Properties predicted by machine learning for possibly hypothetical materials (not simulated directly):

At the ML-r2SCAN with HSE06 band edges level, the Sc₅Sn₃–Ge(111) interface (remark: this method failed a lab check) shows an electron injection barrier of 0.40 eV.
According to ML-r2SCAN, monoclinic TiFeAl (111̄) in Cm, #8 has a surface energy γ of 2.07 J m-2.
According to ML-r2SCAN, tetragonal TiTaIn₂ (100) in P4/mmm, #123 has a surface energy γ of 1.54 J m-2.
According to an ML model of a dielectric-dependent hybrid+SOC, the SrHfO₃–Ba₀.₅Sr₀.₅Zr₀.₇₅Sn₀.₂₅O₃ heterointerface, strained to SrSnO₃ (001) (remark: this method failed a lab check) has a hole barrier from SrHfO₃ into Ba₀.₅Sr₀.₅Zr₀.₇₅Sn₀.₂₅O₃ of 0.09 eV.
At the ML-r2SCAN+rVV10 level, glassy Se₇₅Ge₁₆Si₉ (remark: a learned potential made the glass) shows an E of 12.5 GPa.
According to ML-HSE06+SOC, the In₀.₁₂₅Ga₀.₈₇₅As₀.₈₁₂₅P₀.₁₈₇₅–ZnS₀.₃₁₂₅Se₀.₅Te₀.₁₈₇₅ heterointerface, strained to GaAs (001) (remark: this method failed a lab check) has an electron barrier from In₀.₁₂₅Ga₀.₈₇₅As₀.₈₁₂₅P₀.₁₈₇₅ into ZnS₀.₃₁₂₅Se₀.₅Te₀.₁₈₇₅ of 0.20 eV.
At the ML-r2SCAN+rVV10 with HSE06 band edges level, hexagonal AgCoO₂(0001) on top of orthorhombic MgB₄(001) shows a hole barrier from AgCoO₂ into MgB₄ of -1.79 eV.
According to ML-r2SCAN+rVV10, cubic NaPrTe₂ in Fd3̄m, #227 has a conduction-band effective mass of 0.43 m_0.
According to ML-r2SCAN, triclinic CaAl₂O₅ in P1̄, #2 has an optical permittivity ε_opt of 3.05.
According to ML-r2SCAN+rVV10 with HSE06 band edges, GaS monolayer on a graphite electrode (remark: this method failed a lab check) has an electron injection barrier of 0.99 eV.
At the ML-HSE06 level, a missing Zn atom in trigonal BaZn₄Se₅ in P3m1, #156 (remark: further charges may be stable) shows a charge-state transition level (-/0) referenced to the VBM of 0.42 eV.
According to an ML model of a dielectric-dependent hybrid+SOC, the Ba₀.₅Sr₀.₅Hf₀.₅Sn₀.₅O₃–YLuO₃ heterointerface, strained to LaAlO₃ (001) (remark: this method failed a lab check) has an electron barrier from Ba₀.₅Sr₀.₅Hf₀.₅Sn₀.₅O₃ into YLuO₃ of 0.70 eV.
According to ML-r2SCAN+rVV10, glassy Ta₂O₅-SrO-HfO₂-SiO₂ (25.9 mol% HfO₂, 23.5 mol% Ta₂O₅ and 22.2 mol% SiO₂, balance SrO) (remark: a learned potential made the glass) has a mass density of 6.45 g/cc.
At the ML-r2SCAN+rVV10 level, orthorhombic HfSi₂(010) on rock-salt MgO(100) (remark: this method failed a lab check) shows a W_sep of 0.95 J m-2.
At the ML-r2SCAN level, the YIn₃–AlAs(110) interface shows an interfacial energy σ of 0.45 J m-2.
According to ML-r2SCAN+rVV10 with HSE06 band edges, Cmc21 MoP2(021) on R-3m NaInS2(10-14) (remark: this method failed a lab check) has an electron injection barrier of 0.84 eV.
According to ML-r2SCAN, hexagonal Li₃Au₅ in P6̄2m, #189 has a predicted bandgap energy of 0.00 eV.
According to ML-r2SCAN, orthorhombic Cu₃AlGaSn₂ in Imm2, #44 has a bulk modulus of 93 GPa.
According to ML-r2SCAN+U, CdMnTi(PO4)3 in Cc has a bulk modulus of 129 GPa.
According to ML-r2SCAN, monoclinic MgReN₃ in P2₁, #4 has a shear modulus of 22.6 GPa.
At the ML-HSE06+SOC level, the InAlP (87.5% In)–HgCdS (25% Hg) heterointerface, strained to In₀.₃₇₅Al₀.₆₂₅As (001) (remark: this method failed a lab check) shows a hole barrier from In₀.₈₇₅Al₀.₁₂₅P into Hg₀.₂₅Cd₀.₇₅S of 0.60 eV.
At the ML-r2SCAN level, Sc4Nb4Mo in I4/mmm shows a predicted bandgap energy of 0.00 eV.
According to ML-BEEF-vdW, on RPBE's structures, the (112) surface of Cu4MoTe4 in I-42m has an adsorption energy ΔE_ads of OH calculated with the BEEF-vdW functional of -0.10 eV.
At the ML-r2SCAN+U level, rhombohedral MgNiF₆ in R3̄, #148 shows a predicted bandgap energy of 2.51 eV.